Machine-learning estimates for real and hypothetical materials (not simulated directly):

| Compound | Space group | System | Method | Remark | Result |
|---|---|---|---|---|---|
| In$_{2}$Lu$_{3}$Se$_{12}$Tb$_{3}$ | P4/mmm | - | ML-r²SCAN | - | mean lattice thermal conductivity with one isotope of each element at 300 K by the Boltzmann equation in r2SCAN 1.36 W/(m K) |
| amorphous S-In-Sb-As (30 at.% In, 16 at.% Sb and 12 at.% As, balance S) | - | - | ML-r²SCAN | a learned potential made the glass | static dielectric constant 24.1 |
| LaCoSn2Bi | P4/mmm | (113) surface | an ML model of the study of adsorption in HSE06+D4 (starting from r2SCAN's structures) | - | adsorption energy of N2 by HSE06+D4 -0.14 eV |
| Bi2Al4O9 | Pbam | N on O's site | ML-r2SCAN with HSE06 band edges | further charges may be stable | transition level above valence band (+1/0) 0.72 eV |
| CPV$_{3}$ | Cmcm | single C ↔ P site swap, charge: 0 | ML-r²SCAN | - | energy to exchange two nearby atoms 2.59 eV |
| ZrIr2 on Ge(001) | - | - | ML-r2SCAN with HSE06 band edges | this method failed a lab check | electron barrier 0.43 eV |
| β-Ga2O3/β-Al1.25In0.5Ga0.25O3 on β-Al2O3(010) | - | - | an ML model of a dielectric-dependent hybrid with spin–orbit coupling | this method failed a lab check | electron barrier from the first layer into the second 0.33 eV |
| Al0.375Ga0.625As/Al0.4375Ga0.5625As on AlAs(001) | - | - | ML-HSE06 with spin–orbit coupling | this method failed a lab check | hole barrier from the first layer into the second 0.04 eV |
| Nb$_{4}$VW$_{3}$(010) | Pmmm | - | ML-r²SCAN | - | surface energy 2.71 J/m2 |
| amorphous SiScAlSrON (19.2 at.% Si, 8.7 at.% Sc, 5.7 at.% Al, 4.2 at.% Sr, 58.5 at.% O and 3.7 at.% N) | - | - | ML-r²SCAN | a learned potential made the glass | formation energy -3.06 eV/atom |
| As$_{2}$CdEu$_{2}$ | Cmc2$_{1}$ | - | ML-r2SCAN+rVV10 | - | formation energy -1.16 eV/atom |
| AsTe$_{4}$Y$_{5}$ | I4/mmm | - | ML-r2SCAN+rVV10 | - | formation energy -1.62 eV/atom |
| interface of LaInO$_{3}$ with YLu$_{0.25}$In$_{0.75}$O$_{3}$, strained to Ba$_{0.5}$Sr$_{0.5}$HfO$_{3}$ (001) | - | - | an ML model of a dielectric-dependent hybrid with spin–orbit coupling | this method failed a lab check | hole barrier from the first layer into the second 0.02 eV |
| GdTa3O9 | Pnma | - | ML-r2SCAN and HSE06 | - | electronic permittivity 4.75 |
| film of orthorhombic ZnSiN$_{2}$(010) on hexagonal ZnO(10$\bar{1}$0) | - | - | ML-r2SCAN+rVV10 with HSE06 band edges | - | valence offset (film less substrate) 0.35 eV |
| AcFe$_{2}$LaO$_{3}$Se$_{2}$ | P2 | - | ML-r2SCAN and HSE06 | - | static dielectric constant 18.7 |
| interface of In$_{0.6875}$Ga$_{0.3125}$As$_{0.5}$P$_{0.5}$ with GaSb$_{0.375}$As$_{0.625}$, strained to InAs (110) | - | - | ML-HSE06 with spin–orbit coupling | this method failed a lab check | electron barrier from the first layer into the second 0.10 eV |
| Pm-3m NiAl(110) on Fm-3m HgF2(110) | - | - | ML-r2SCAN+rVV10 with HSE06 band edges | this method failed a lab check | electron barrier -0.23 eV |
| HgNi$_{3}$Te$_{4}$(10$\bar{1}$) | C2/m | - | ML-r2SCAN+rVV10 | - | work function 4.77 eV |
| C$_{22}$H$_{32}$MnN$_{12}$O$_{10}$(10$\bar{1}$) | P$\bar{1}$ | - | ML-r2SCAN+rVV10 | - | ionization energy 4.21 eV |
| Pd | Fm-3m | dilute P solute | ML-r²SCAN | - | heat of solution from its element -0.94 eV |
| NbNi$_{4}$ | I$\bar{4}$3m | - | ML-r²SCAN | - | formation energy -0.17 eV/atom |
| MoNb$_{2}$Ti$_{3}$(10$\bar{1}$) | P2$_{1}$/m | - | ML-RPBE | - | adsorption energy of OH by RPBE -1.91 eV |
| CuPrCl4 | R-3m | (01-12) surface | ML-r²SCAN | 4f levels left out | ionization energy 5.91 eV |
| Sb | R$\bar{3}$m | magnesium dissolved at low concentration | ML-r2SCAN+rVV10 | - | heat of solution from its element 0.00 eV |
| CoIrNbPt$_{7}$Ti$_{6}$(110) | Cmcm | - | ML-r²SCAN | - | work function 4.23 eV |
| F$_{6}$KMoV(2$\bar{1}$$\bar{1}$2) | P312 | from the bulk band edges | ML-r2SCAN+U | - | ionization energy 4.19 eV |
| 3C-Ag(110)/M'-type GdTaO$_{4}$(001) stack | - | - | ML-r2SCAN+rVV10 with HSE06 band edges | this method failed a lab check; 4f levels left out | electron barrier 0.97 eV |
| CuAu(101)/MgTiO$_{3}$(10$\bar{1}$4) | - | - | ML-r2SCAN+rVV10 | this method failed a lab check | work of separation 0.81 J/m² |
| AuGa$_{2}$ on a ZnO(0001) substrate | - | - | ML-r2SCAN with HSE06 band edges | this method failed a lab check | electron barrier -0.24 eV |
| amorphous Co-Zr-B (9 at.% Zr and 4 at.% B, balance Co) | - | - | ML-r²SCAN | a learned potential made the glass | formation energy 0.04 eV/atom |
| body-centered cubic Nb(111)/orthorhombic ScAlO$_{3}$(100) stack | - | - | ML-r2SCAN+rVV10 with HSE06 band edges | this method failed a lab check | electron barrier 1.94 eV |